- zinc silicon nitride (010) (Pna2₁) on magnesium orthogermanate (110) (Fd3̄m): ML-r2SCAN+rVV10 with HSE06 band edges valence band offset ΔE_v (positive if lower in the substrate) 1.5 eV
- P42/mnm GeO2(100) on R3c BaB2O4(11-20): ML-r2SCAN+rVV10 with HSE06 band edges valence band offset ΔE_v (positive if lower in the substrate) -0.7 eV
- P63/mmc WSe2(0001) on Fm-3m PbSe(110): ML-r2SCAN+rVV10 with HSE06 band edges valence band offset ΔE_v (positive if lower in the substrate) -0.4 eV
- lanthanum scandate (100) (Pnma) on indium phosphide (110) (F4̄3m): ML-r2SCAN+rVV10 with HSE06 band edges valence band offset ΔE_v (positive if lower in the substrate) -2.4 eV
- InGaO₃(101̄2) (P6₃/mmc) on Ba₂ZnAs₂(110) (Ibam): ML-r2SCAN+rVV10 with HSE06 band edges valence band offset ΔE_v (positive if lower in the substrate) -3.6 eV
- Ca₃Ti₂O₇(100) (Cmc2₁) on titanium cobalt antimonide (110) (F4̄3m): ML-r2SCAN+rVV10 with HSE06 band edges valence band offset ΔE_v (positive if lower in the substrate) -3.2 eV
- magnesium fluoride (101) (P4₂/mnm) on strontium pyrotantalate (010) (Cmcm): ML-r2SCAN+rVV10 with HSE06 band edges valence band offset ΔE_v (positive if lower in the substrate) -2.2 eV
- P-4m2 HgCdTe2(100) [zincblende (110)] on R-3c TeO3(01-12), fit 2: ML-r2SCAN+rVV10 with HSE06 band edges valence band offset ΔE_v (positive if lower in the substrate) 2.8 eV
- calcium cyanamide (011̄2) (R3̄m) on lanthanum aluminate (110) (Pm3̄m): ML-r2SCAN+rVV10 with HSE06 band edges valence band offset ΔE_v (positive if lower in the substrate) 0.9 eV
- potassium hexafluorosilicate (111) (Fm3̄m) on zinc phosphide (001) (P4₂/nmc): ML-r2SCAN+rVV10 with HSE06 band edges valence band offset ΔE_v (positive if lower in the substrate) -6.9 eV
- barium magnesium fluoride (010) (Cmc2₁) on AlInAs₂(001) (P4̄m2) [zincblende (100)]: ML-r2SCAN+rVV10 with HSE06 band edges valence band offset ΔE_v (positive if lower in the substrate) -5.9 eV
- magnesium antimonide (0001) (P3̄m1) on RuGa₂(001) (Fddd): ML-r2SCAN+rVV10 with HSE06 band edges valence band offset ΔE_v (positive if lower in the substrate) -0.6 eV